Surrogate-model predictions

Within surrogate HSE06, As on O's site next to interstitial N in m-HfO2 (remark: shallow levels aren't counted) is found to have a E(+8/+7) − E_VBM of 0.3 eV. Within ML-estimated HSE06, Re on Ga's site next to interstitial C in beta-Ga2O3 (remark: shallow levels aren't counted) is found to have a +4/+3 charge-state transition energy above the VBM of 1.53 eV.